Surrogate-model predictions

## TiO₂(110) (P4₂/mnm)/CuScS₂(112̄0) interface
ML-predicted r2SCAN+rVV10 results
work of interfacial separation: 1.22 J/m^2

## Ru(101̄0)/RhTe(101̄1) interface
ML-predicted r2SCAN+rVV10 results
work of interfacial separation: 3.2 J/m^2

## NiSi(111)/Hf₂N₂S(0001) interface
ML-predicted r2SCAN+rVV10 results
remark: this method failed a lab check: work of separation
work of interfacial separation: 1.98 J/m^2

## Pd₁₃Te₃(111)/InS(010) interface
ML-predicted r2SCAN+rVV10 results
remark: this method failed a lab check: work of separation
work of interfacial separation: 2 J/m^2

## film of Sr(001) on MgO(001) (rock salt type)
ML-predicted r2SCAN+rVV10 results
remark: this method failed a lab check: a work of adhesion's change between two substrates
work of separation (WoS): 0.24 J/m^2

## TiW(100) [bcc (100)]/RbN₃(001) interface
ML-predicted r2SCAN+rVV10 results
remark: this method failed a lab check: work of separation
work of interfacial separation: 1.82 J/m^2

## Al(111)/LuPd(100) interface
ML-predicted r2SCAN+rVV10 results
work of interfacial separation: 2.85 J/m^2

## Rh(111)/Pt₂B(101̄0) interface
ML-predicted r2SCAN+rVV10 results
work of interfacial separation: 4.14 J/m^2

## CaF₂(110)/Bi₂Te₃(0001) interface
ML-predicted r2SCAN+rVV10 results
work of interfacial separation: 0.26 J/m^2

## P63/mmc Pt2Si3(0001) on R-3m Al4C3(0001)
ML-predicted r2SCAN+rVV10 results
remark: this method failed a lab check: work of separation
work of interfacial separation: 1.58 J/m^2

## Cmc21 BaMgF4(010) on P-4m2 InGaP2(001) [zincblende (100)]
ML-predicted r2SCAN+rVV10 results
work of interfacial separation: 0.42 J/m^2

## film of Ir(001) on Bi₂O₃(1̄01) (bismite type)
ML-predicted r2SCAN+rVV10 results
remark: this method failed a lab check: a work of adhesion's change between two substrates
work of separation (WoS): 1.61 J/m^2

## film of AgMg(110) on B-terminated MoB₂(0001) (rhombohedral MoB₂ type)
ML-predicted r2SCAN+rVV10 results
remark: this method has passed no lab check, and failed one on pairs that react
work of separation (WoS): 2.53 J/m^2

## film of Au(111) on NiGe(111) (MnP type)
ML-predicted r2SCAN+rVV10 results
remark: this method has passed no lab check, and failed one on pairs that react
work of separation (WoS): 2.18 J/m^2

## TiSe₂(0001)/MgF₂(100) interface
ML-predicted r2SCAN+rVV10 results
remark: this method failed a lab check: work of separation
work of interfacial separation: 0.21 J/m^2

## hexagonal Co(0001)/LaTe(100) interface
ML-predicted r2SCAN+rVV10 results
work of interfacial separation: 2.06 J/m^2

## R-3 ZnPdF6(0001) on P21 Te2O5(10-1)
ML-predicted r2SCAN+rVV10 results
work of interfacial separation: 0.72 J/m^2

## ZrRu(110)/Y₂C(0001) interface
ML-predicted r2SCAN+rVV10 results
work of interfacial separation: 2.78 J/m^2

## Pnma Ni3B(001) on P63mc GaN(10-10)
ML-predicted r2SCAN+rVV10 results
remark: this method failed a lab check: work of separation
work of interfacial separation: 3.4 J/m^2

## VB₂(101̄1)/TaS₂(0001) interface
ML-predicted r2SCAN+rVV10 results
work of interfacial separation: 1.02 J/m^2

## Pm-3n V3Sb(100) on Fm-3m ThN(100)
ML-predicted r2SCAN+rVV10 results
work of interfacial separation: 2.52 J/m^2

## Fm-3m Ir(110) on C2/c BiO2(100)
ML-predicted r2SCAN+rVV10 results
remark: this method failed a lab check: work of separation
work of interfacial separation: 2.25 J/m^2

## AuSn(0001)/Sn(110) interface
ML-predicted r2SCAN+rVV10 results
work of interfacial separation: 1.79 J/m^2

## Fdd2 Sr3As4(110) on Ibam Na3AgO2(110)
ML-predicted r2SCAN+rVV10 results
work of interfacial separation: 1.13 J/m^2

## YCo₅(0001)/Mo(111) interface
ML-predicted r2SCAN+rVV10 results
work of interfacial separation: 4.61 J/m^2

## W₅Si₃(101)/Mo₂GaC(0001) interface
ML-predicted r2SCAN+rVV10 results
work of interfacial separation: 5.13 J/m^2

## P63/mmc Dy(10-10) on Pm-3m HoHg(100)
ML-predicted r2SCAN+rVV10 results
work of interfacial separation: 2.41 J/m^2

## I4/m Nb5Se4(110) on R-3m CuInO2(11-20)
ML-predicted r2SCAN+rVV10 results
remark: this method failed a lab check: work of separation
work of interfacial separation: 1.1 J/m^2

## fcc Co(100)/RuAs₂(101) interface
ML-predicted r2SCAN+rVV10 results
remark: this method failed a lab check: work of separation
work of interfacial separation: 2.89 J/m^2

## Pm-3m KZnF3(100) on P-3m1 Sm2O2Se(01-11)
ML-predicted r2SCAN+rVV10 results
work of interfacial separation: 1.01 J/m^2

## YRh₂(100)/Ir₂Si(001) interface
ML-predicted r2SCAN+rVV10 results
work of interfacial separation: 3.62 J/m^2

## Cu(111)/Ge(100) interface
ML-predicted r2SCAN+rVV10 results
remark: this method failed a lab check: work of separation
work of interfacial separation: 2.11 J/m^2